1. MoSi2O7 in Ima2, Si_Mo + Mo_Si antisite pair, charge: 0: ML-r2SCAN antisite pair formation energy (nearby sites) 2.38 eV